Task: estimate the ML-r²SCAN result for Cd3Ag2Ca7 [Ccce].
Answer: reflectance at 633 nm 74 %

Q: What does ML-r²SCAN give for Ti3V4RhC2 [P63/mmc]?
A: The reflectance at 633 nm is 60 %.

Task: estimate the ML-r²SCAN+rVV10 result for Hf3PtIn2Te6 [P-3m1].
Answer: reflectance at 633 nm 41 %

Task: estimate the ML-r²SCAN result for NbPt6Cu [P4/mmm].
Answer: reflectance at 633 nm 64 %

Q: What does ML-r²SCAN+rVV10 give for GeInAs [P3m1]?
A: The reflectance at 633 nm is 45 %.

Q: What does ML-r²SCAN give for Sr5MgAl10Cu4 [C2]?
A: The reflectance at 633 nm is 57 %.

Q: What does ML-r²SCAN give for LaRhSi3 [I4mm]?
A: The reflectance at 633 nm is 54 %.

Q: What does ML-r²SCAN give for Hf2TiPt [P4/mmm]?
A: The reflectance at 633 nm is 62 %.

Q: What does ML-r²SCAN give for Ca6Ta2Ga7Ag9 [P-3m1]?
A: The reflectance at 633 nm is 60 %.

Task: estimate the ML-r²SCAN result for RhNiZn4Ge2 [P-6m2].
Answer: reflectance at 633 nm 53 %

Task: estimate the ML-r²SCAN result for Hf4Sc3Al3ReOs [Pm].
Answer: reflectance at 633 nm 52 %

Task: estimate the ML-r²SCAN result for La6MgGa2 [Immm].
Answer: reflectance at 633 nm 64 %

Task: estimate the ML-r²SCAN result for YCoRuAs2 [P3m1].
Answer: reflectance at 633 nm 49 %

Q: What does ML-r²SCAN give for Ti2W5 [C2/m]?
A: The reflectance at 633 nm is 58 %.

Task: estimate the ML-r²SCAN result for Al5Zn5Ni4Au6 [P21/c].
Answer: reflectance at 633 nm 61 %

Q: What does ML-r²SCAN give for Na3Sc8Ta18Pt4S16 [P1]?
A: The reflectance at 633 nm is 46 %.

Q: What does ML-r²SCAN give for Th2Ru2In [Cmmm]?
A: The reflectance at 633 nm is 55 %.

Q: What does ML-r²SCAN give for YAuAl [P-62m]?
A: The reflectance at 633 nm is 55 %.

Q: What does ML-r²SCAN give for Sm2Ru3Sn5 [Ibam]?
A: The reflectance at 633 nm is 46 %.

Q: What does ML-r²SCAN give for Mg3Cu8Ag [P3m1]?
A: The reflectance at 633 nm is 79 %.

Task: estimate the ML-r²SCAN result for YMg2Pd [Cmcm].
Answer: reflectance at 633 nm 65 %

Q: What does ML-r²SCAN give for Ca9Sc4Ir5Pd8 [Imm2]?
A: The reflectance at 633 nm is 54 %.

Task: estimate the ML-r²SCAN result for Ce5Ag6Ge4Ir4Pd6 [Amm2].
Answer: reflectance at 633 nm 54 %

Task: estimate the ML-r²SCAN result for BiSc2Pd9 [P4/mmm].
Answer: reflectance at 633 nm 55 %

Task: estimate the ML-r²SCAN result for SrZnGe3 [Fmm2].
Answer: reflectance at 633 nm 54 %

Q: What does ML-r²SCAN+rVV10 give for Mn6Nb5Co36P25 [P4mm]?
A: The reflectance at 633 nm is 53 %.

Task: estimate the ML-r²SCAN result for CuHf2Ni9 [P4/mmm].
Answer: reflectance at 633 nm 63 %

Q: What does ML-r²SCAN give for Th2Ni5Pt3 [Ibam]?
A: The reflectance at 633 nm is 59 %.

Task: estimate the ML-r²SCAN result for Pd5PtAl6 [Cmmm].
Answer: reflectance at 633 nm 80 %

Task: estimate the ML-r²SCAN result for Cu3HfSe4 [P-43m].
Answer: reflectance at 633 nm 14 %

Q: What does ML-r²SCAN give for ScAgLa4 [C2/m]?
A: The reflectance at 633 nm is 66 %.

Task: estimate the ML-r²SCAN result for CaY2TiGePd5 [P-3m1].
Answer: reflectance at 633 nm 52 %